Estimates, from a fitted model

compound | ML-estimated tensile modulus [gigapascals]
ScTi₁₂Si₉AgGe₄ 231
MnTiAu₂ 133
Ba₆PtO₈ 96
BaGd₂Al₂O₇ 227
cubic AlNi₀.₄₆Cu₀.₅₄ [Pm3̄m] 174
Ti₄Si₃C 277
Fe₂MnSi₀.₈₃Al₀.₁₇ 310
Bi2SrAl2O7 86
Ti₇N₈ 443
PrPtSi 110
C4.5Zr0.5H18B9N 24.3
Pd₆Hg₇ 98
Ti0.03V0.97C [Fm-3m] 447
orthorhombic AlSiMo [Cmcm] 297
W₀.₆Pd₀.₄ 284
Ba₀.₄₂Ni₄Sb₆.₄₆Sn₅.₅₄ 117